Task: estimate the ML-r²SCAN+SOC result for AgI<sub>2</sub>TaS<sub>4</sub> in No. 111.
Answer: r2SCAN gap with the coupling 1.4 eV